Machine-learning estimates for possibly hypothetical materials (not simulated directly)

ML-r2SCAN run on Sr2MgWN4 [Pmmn], neutral N vacancy, N-rich finished: energy of formation = 3.3 eV